Surrogate-model predictions

{"compound": "hexagonal C(0001) on a cubic SrF2(111) substrate", "method": "ML-predicted r²SCAN+rVV10", "remark": "this method failed a lab check: work of separation", "work of separation (WoS) [J m⁻²]": 0.24}
{"compound": "P63/mmc Ti2GaN(0001) on P-3m1 PtSe2(0001)", "method": "ML-predicted r²SCAN+rVV10", "work of separation (WoS) [J m⁻²]": 2.74}
{"compound": "cubic LuIr2(100) on a hexagonal ThIr5(10-10) substrate", "method": "ML-predicted r²SCAN+rVV10", "work of separation (WoS) [J m⁻²]": 4.02}
{"compound": "TiSi2(021) [Cmcm] on a tetragonal FeNi(100) substrate", "method": "ML-predicted r²SCAN+rVV10", "work of separation (WoS) [J m⁻²]": 3.78}
{"compound": "hexagonal MoP(0001) on a tetragonal Nb4O5(201) substrate", "method": "ML-predicted r²SCAN+rVV10", "work of separation (WoS) [J m⁻²]": 3.95}
{"compound": "Pm-3m TbZn(100) on R-3c AlF3(01-12)", "method": "ML-predicted r²SCAN+rVV10", "remark": "this method failed a lab check: work of separation", "work of separation (WoS) [J m⁻²]": 1.56}
{"compound": "orthorhombic Bi2Al4O9(100) on a tetragonal AlGaAs2(100) [zincblende (110)] substrate", "method": "ML-predicted r²SCAN+rVV10", "work of separation (WoS) [J m⁻²]": 1.28}
{"compound": "tetragonal RuO2(101) on a cubic ScAs(100) substrate", "method": "ML-predicted r²SCAN+rVV10", "work of separation (WoS) [J m⁻²]": 1.73}
{"compound": "orthorhombic Sr3Sn2O7(100) on an orthorhombic RuAl2(001) substrate", "method": "ML-predicted r²SCAN+rVV10", "work of separation (WoS) [J m⁻²]": 0.9}
{"compound": "hexagonal NbGe2(10-10) on a tetragonal Nb5Se4(110) substrate", "method": "ML-predicted r²SCAN+rVV10", "work of separation (WoS) [J m⁻²]": 1.66}
{"compound": "tetragonal Ta2Si(101) on a cubic HoAs(100) substrate", "method": "ML-predicted r²SCAN+rVV10", "work of separation (WoS) [J m⁻²]": 2.09}
{"compound": "hexagonal Nb2AlC(0001) on a cubic Ti3InN(111) substrate", "method": "ML-predicted r²SCAN+rVV10", "work of separation (WoS) [J m⁻²]": 5.21}
{"compound": "Pb(001)/SnO2-terminated BaSnO3(001)", "method": "ML-predicted r²SCAN+rVV10", "remark": "this method failed a lab check: a work of adhesion's change between two substrates", "interfacial cleavage energy [J m⁻²]": 0.98}
{"compound": "orthorhombic Sr3P4(110) on an orthorhombic Sr2In2O5(100) substrate", "method": "ML-predicted r²SCAN+rVV10", "work of separation (WoS) [J m⁻²]": 2.56}
{"compound": "P21/m TaS3(10-2) on Im-3m Fe(111)", "method": "ML-predicted r²SCAN+rVV10", "work of separation (WoS) [J m⁻²]": 2.33}
{"compound": "tetragonal PbClF(001) on a rhombohedral RbLuS2(0001) substrate", "method": "ML-predicted r²SCAN+rVV10", "work of separation (WoS) [J m⁻²]": 0.21}
{"compound": "cubic MgCu2(111) on a tetragonal Zr2Ni(101) substrate", "method": "ML-predicted r²SCAN+rVV10", "work of separation (WoS) [J m⁻²]": 3.41}
{"compound": "tetragonal In(101) on a cubic V3Sb(111) substrate", "method": "ML-predicted r²SCAN+rVV10", "work of separation (WoS) [J m⁻²]": 2.65}
{"compound": "monoclinic SrGa4O7(001) on a cubic Rb2O(110) substrate", "method": "ML-predicted r²SCAN+rVV10", "work of separation (WoS) [J m⁻²]": 1.01}
{"compound": "tetragonal MoSi2(101) on a trigonal SrMg2Bi2(0001) substrate", "method": "ML-predicted r²SCAN+rVV10", "remark": "this method failed a lab check: work of separation", "work of separation (WoS) [J m⁻²]": 1.41}